Machine-learning estimates for materials that may not exist (not first-principles results)

ML-DFT (r2SCAN) predicts that BiOsO4 (P-1) has a static relative permittivity of 59.
ML-DFT (r2SCAN) predicts that TaCu6Mg (P4/mmm) has a B0 of 145 GPa.
ML-hybrid DFT (HSE06) predicts that Ti2RuGa2 (P4/mbm) has an estimated band gap of 0.0 eV.
ML-DFT (r2SCAN) predicts that Zr(CN2)2 (Fddd) has an electronic contribution to the dielectric constant from r2SCAN of 5.9.
ML-DFT (r2SCAN) gives BaPPd2Se4Br (P-1) an ε∞ of 7.6.
ML-r²SCAN+rVV10 gives a film of LiO(0001) [P63/mmc] on Au(111) [Fm-3m] (remark: this method failed a lab check) a work of separation of 0.7 J/m².
ML-DFT (r2SCAN) predicts that La2Co3Ge9 (Cmcm) has a formation enthalpy of -0.3 eV per atom.
ML-r²SCAN with HSE06 band edges predicts that 6H-SiC(000-1) contacted by ZrCu5 (remark: this method failed a lab check) has an electron Schottky barrier of 1.5 eV.
ML-r²SCANh gives W2SeS3 (P-1) an estimated band gap of 1.6 eV.
ML-r²SCAN+rVV10 predicts that R-3m KPrO2(10-14) on Pna21 ZnSiN2(120) (remark: this method failed a lab check) has a work of separation of 1.7 J/m².
ML-r²SCAN+rVV10 with HSE06 band edges predicts that Na(110) on ZrO2(111) (baddeleyite structure) has an electron Schottky barrier of 0.4 eV.
ML-DFT (r2SCAN) predicts that HfRu8Si7 (Cmmm) has an electrical resistivity at 300 K of 22 μΩ cm.
ML-DFT (r2SCAN) predicts that LiCa9PbSnNi4Si8O32 (P1) has a B0 of 109 GPa.
ML-DFT (r2SCAN) predicts that Mg2GeSiAs4 (I-4) has an electronic contribution to the dielectric constant from r2SCAN of 9.
ML-r²SCAN+rVV10 gives amorphous Ga0.6Zn0.2In0.2O1.4 (remark: a learned potential made the glass) a Young's modulus of elasticity of 108 GPa.
ML-DFT (r2SCAN) gives RbLu(SeO4)2 (R32) a conduction-band effective mass of 0.6 m_0.
ML-r²SCAN+rVV10 gives Sr3SnO (Imma) an estimated band gap of 0.2 eV.
ML-DFT (r2SCAN) predicts that ZrCo2Ni3W2O14 (C2) has a formation enthalpy of -1.9 eV per atom.
ML-r²SCAN+rVV10 with HSE06 band edges gives LaAlO3(10−14) with a Zr(0001) overlayer an electron Schottky barrier of 0.9 eV.
ML-DFT (r2SCAN) gives a Ge10Si3O26(201) slab (P42/mnm) (from the bulk band edges) an ionization potential (IP) of 8.2 eV.
ML-DFT (r2SCAN) predicts that amorphous HfLuSiOxNy (Hf:Lu:Si = 50:39:11, O:N = 62:38) (remark: a learned potential made the glass) has a static dielectric constant ε0 of 19.
ML-DFT (r2SCAN) predicts that the (001) surface of SbNb3B4O16 (P-4m2) has a specific surface energy of 0.9 J/m².
ML-r²SCAN+rVV10 predicts that amorphous Ge28Sb3Te57S12 (remark: a learned potential made the glass) has a per-atom formation energy of 0.0 eV per atom.
ML-r²SCAN+U predicts that Y2Mn2O5 (Pnnm) (remark: without LO-TO splitting) has a maximum zone-center phonon frequency (no LO-TO splitting) of 620 cm-1.
ML-DFT (r2SCAN) predicts that ScRh4F (P6/mmm) has a B0 of 181 GPa.
ML-DFT (r2SCAN) predicts that the Zn3La–a-HfO2 interface (remark: a learned potential made the glass) has a work per unit area to separate the interface without relaxation of 2.3 J/m².
ML-DFT (r2SCAN) predicts that amorphous Si0.82Sr0.09Al0.09O1.865 (remark: a learned potential made the glass) has a ΔE_form of -3.0 eV per atom.
ML-DFT (r2SCAN) predicts that amorphous Ge27Se51S22 (remark: a learned potential made the glass) has a static dielectric constant ε0 of 6.9.
ML-DFT (r2SCAN) predicts that HfCu2Au6 (C2/m) has a B0 of 156 GPa.
ML-DFT (r2SCAN) predicts that Ag3In (Pa-3) has a plasma frequency of 4.8 eV.
ML-DFT (r2SCAN) predicts that ZnO(000-1) contacted by BeAu has an interfacial energy γ of -2.6 J/m².
ML-r²SCAN with HSE06 band edges gives a C-for-O substitution in LaCuO2 (R-3m) (defect formation energy minimized over growth conditions) (remark: further charges may be stable) a formation energy with the Fermi level at midgap of 7.6 eV.